Rough figures, taken from calculations and perturbed at random

approximate hybrid DFT (HSE06) run on monoclinic HfO2 (space group P21/c), La on Hf's site next to Nb on Hf's site finished: binding energy (neutral defects, > 0 is attractive) = 3.77 eV
approximate hybrid DFT (HSE06) run on 4H-silicon carbide (space group P6_3mc), O–As complex (O_i–As_Si) finished: binding energy (neutral defects, > 0 is attractive) = 0.51 eV